Estimated by a model fitted to DFT

Pm-3m RbHgF3(110) on Fd-3m Si(110) by estimated r²SCAN+rVV10 => work of separation 2.86 J/m^2
aluminum phosphide (111)B [F-43m]/PbTi₃O₇(001) [P2₁/m] stack by estimated r²SCAN+rVV10 => work of separation 0.91 J/m^2
P63/mmc Sm(0001) on Fddd TiSi2(111) by estimated r²SCAN+rVV10 => work of separation 2.73 J/m^2
P63/mmc PtSb(10-10) on Im-3m Mo(100) by estimated r²SCAN+rVV10 => work of separation 3.13 J/m^2
Ni₃Sn₄(20-1) [C2/m]/vanadium pentoxide (001) [P2₁/m] stack by estimated r²SCAN+rVV10 (remark: this method failed a lab check: work of separation) => work of separation 1.03 J/m^2
BaAgP(0001) [P6₃/mmc]/dysprosium oxytelluride (103) [I4/mmm] stack by estimated r²SCAN+rVV10 => work of separation 0.58 J/m^2
Pd₃S(001) [Cmcm]/zinc hexafluorostannate (01-12) [R-3] stack by estimated r²SCAN+rVV10 (remark: this method failed a lab check: work of separation) => work of separation 0.54 J/m^2
copper(111) [Fm-3m]/calcium sulfide (100) [Fm-3m] stack by estimated r²SCAN+rVV10 (remark: this method failed a lab check: work of separation) => work of separation 0.89 J/m^2
Zr₃Te(110) [I-4]/Co₂FeSi(110) [Fm-3m] stack by estimated r²SCAN+rVV10 => work of separation 4.14 J/m^2
P63/mmc Tc(0001) on Fdd2 Au2O3(010) by estimated r²SCAN+rVV10 (remark: this method failed a lab check: work of separation) => work of separation 5.16 J/m^2
titanium diselenide (0001) [P-3m1]/V₆C₅(0001) [P3₁12] stack by estimated r²SCAN+rVV10 => work of separation 0.72 J/m^2
Fd-3m MgCu2(111) on R-3c Al2O3(0001) by estimated r²SCAN+rVV10 (remark: this method failed a lab check: work of separation) => work of separation 2.82 J/m^2